Crystal & Functional & Remark & Hole barrier from the first layer into the second [eV] \\
\hline
sodium tantalate/Ba$_{x}$Sr$_{1-x}$TiO$_{3}$ (x = 0.5) interface on a (001) CaZrO$_{3}$ substrate & an ML model of a dielectric-dependent hybrid + spin-orbit coupling & this method failed a lab check & -0.42 \\